Estimated by a model fitted to DFT

Calculations on InSb(110) covered by NbGa3(101) with ML-r²SCAN+rVV10 (remark: this method failed a lab check: work of separation) yield a work of separation W_sep of 1.4 J/m2.
With ML-r²SCAN+rVV10, we obtain for Sc2S3(001) covered by α-W(111) (remark: this method failed a lab check: work of separation) a work of separation W_sep of 2 J/m2.
With ML-r²SCAN+rVV10, we obtain for P63/mmc TiSe(10-10) on F-43m BAs(100) (remark: this method failed a lab check: work of separation) a work of separation W_sep of 1.3 J/m2.
With ML-r²SCAN+rVV10, we obtain for CaGe2O5(100) covered by Tc(10-10) (remark: this method failed a lab check: work of separation) a work of separation W_sep of 1.8 J/m2.
With ML-r²SCAN+rVV10, we obtain for ZrGeO4(112) covered by AgInO2(01-12) a work of separation W_sep of 1.5 J/m2.
With ML-r²SCAN+rVV10, we obtain for InN(10-10) covered by AlInN2(100) [wurtzite (11-20)] a work of separation W_sep of 2.1 J/m2.
Calculations on LaMg2(100) covered by NiSi(111) with ML-r²SCAN+rVV10 yield a work of separation W_sep of 2.8 J/m2.
Calculations on Tl(0001) on a LaGaO3(120) substrate with ML-r²SCAN+rVV10 (remark: this method failed a lab check: a work of adhesion's change between two substrates) yield a work of separation W_sep of 0.6 J/m2.
With ML-r²SCAN+rVV10, we obtain for Pt2Ge3(100) covered by LuPd(110) a work of separation W_sep of 3 J/m2.
Calculations on P6222 NbSi2(10-10) on P4132 Mo3Al2C(110) with ML-r²SCAN+rVV10 yield a work of separation W_sep of 4.1 J/m2.
With ML-r²SCAN+rVV10, we obtain for cubic GeTe(111) covered by WTe2(001) (remark: this method failed a lab check: work of separation) a work of separation W_sep of 0.3 J/m2.
Calculations on BeTe(110) covered by NdAlO3(01-12) with ML-r²SCAN+rVV10 yield a work of separation W_sep of 0.8 J/m2.